Estimated by a model fitted to DFT

compound & space group & system & theory & result \\
\hline
α-germanium & - & Ti_Ge-Sn_Ge associate & surrogate HSE06 & Eb (energy cost of separating the pair) for (Sn_Ge–Ti_Ge)⁰ formed from Sn_Ge⁰ + Ti_Ge⁰ 0.03 eV \\
HfSiO4 & I41/amd & Mg on Si's site next to Ti on Hf's site & ML-predicted HSE06 & Eb (energy cost of separating the pair) for (Mg_Si–Ti_Hf)²⁻ formed from Mg_Si²⁻ + Ti_Hf⁰ 0.56 eV \\